Estimates for ideal, clean interfaces

Crystal, Theory, Separation work [J m-2]
Tb(101̄0) (P6₃/mmc)/Ti₃InN(100) (Pm3̄m) junction, ML-predicted r2SCAN+rVV10, 2.62
Hf₃AlN(010) (Cmcm)/DyH₂(111) (Fm3̄m) junction, ML-predicted r2SCAN+rVV10, 2.15